Q: What does ML-DFT-r2SCAN give for orthorhombic zinc molybdenum oxide ZnMoO₄ in Cmcm, No. 63?
A: The ε∞ is 3.81.

Task: estimate the ML-DFT-HSE06 result for monoclinic rubidium cobalt iridium sulfide RbCoIrS₃ in P2₁/m, No. 11.
Answer: ε∞ 6.46

Q: What does ML-DFT-HSE06 give for tetragonal scandium molybdenum oxide Sc₂MoO₆ in I4₁/acd, No. 142?
A: The ε∞ is 4.19.

Task: estimate the ML-PBEsol+U, on the structure from r²SCAN result for monoclinic copper manganese tin telluride Cu₂MnSnTe₄ in Pc, No. 7.
Answer: ε∞ 14.3

Q: What does ML-DFT-r2SCAN give for CdGeN2 in I-42d?
A: The ε∞ is 6.33.

Q: What does ML-DFT-r2SCAN give for tetragonal rubidium yttrium oxide RbYO₂ in I4₁/amd, No. 141?
A: The ε∞ is 3.44.

Task: estimate the ML-r²SCAN and r²SCAN+rVV10 result for trigonal Cd₃Te₂S in P3m1, No. 156.
Answer: ε∞ 7.09

Q: What does ML-r²SCAN and r²SCAN+rVV10 give for triclinic Na₂Ta₂Tl₄BiSb₃S₁₂ in P1̄, No. 2?
A: The ε∞ is 8.6.

Q: What does ML-HSEsol give for monoclinic LiSbS₂ in C2/m, No. 12?
A: The ε∞ is 10.0.

Q: What does ML-DFT-HSE06 give for BiAl3(FeO3)4 in R32?
A: The ε∞ is 4.94.

Task: estimate the ML-DFT-HSE06 result for Ni7(TeO3)6I2 in I-4.
Answer: ε∞ 4.19

Task: estimate the ML-DFT-r2SCAN result for Ag2S3O6 in C2/c.
Answer: r2SCAN high-frequency relative permittivity 3.55